{"compound": "CaTiSi2O7", "space_group": "C2", "method": "ML-DFT-r2SCAN", "remark": "without LO-TO splitting", "highest zone-center phonon [cm-1]": 1047}
{"compound": "Ag₂Cl₆Te (0001)", "space_group": "P-31m, No. 162", "method": "ML-DFT-r2SCAN", "ionization potential [eV]": 6.96}